Approximate values from a learned model for real and hypothetical materials (not simulated directly)

ML-DFT (r2SCAN) run on Mg3In2Co4FeO15 (R3m), neutral oxygen-site vacancy, O-rich conditions finished: E_form = 1.71 eV